Formula	Space group	System	Theory	Remark	Result
scandium tantalum carbide ScTaC<sub>2</sub>	R-3m, rhombohedral	-	ML-r2SCAN, quasi-harmonic to first order	-	direction-averaged linear expansion coefficient α<sub>L</sub>(300 K) computed with the r2SCAN functional 6.2 ppm/K
K-Pt-Ag compound K<sub>2</sub>PtAg<sub>3</sub>	R-3m, rhombohedral	(10-17) slab	ML-DFT-r2SCAN	-	DFT-r2SCAN adsorption energy of atomic oxygen 0.39 eV
Pt-Ni-Ag compound Pt<sub>2</sub>NiAg	P4/mmm, tetragonal	(102) slab	ML-DFT-r2SCAN	-	workfunction 5.00 eV
Er<sub>5</sub>Sb<sub>4</sub>Se	Immm, orthorhombic	(010) slab	ML-RPBE	-	nitrogen adsorption energy calculated with the RPBE functional 0.52 eV
Y4N3F3	I213	temperature: 300	ML-r2SCAN+rVV10	-	mean κ<sub>lat</sub> at 300 K with no phonon–isotope scattering (r2SCAN phonon BTE) 3.7 W/mK
Ba<sub>2</sub>SbN<sub>3</sub>	Cc, monoclinic	(010) slab	ML-DFT-r2SCAN	-	specific surface energy 0.62 J m-2
ScPd3 on diamond(111)	-	-	ML-r2SCAN with HSE06 band edges	this method failed a lab check	Schottky barrier Φ<sub>n</sub> 4.15 eV
MgGa<sub>2</sub> on ZnO(10-10)	-	-	ML-r2SCAN with HSE06 band edges	this method failed a lab check	Schottky barrier Φ<sub>n</sub> -0.30 eV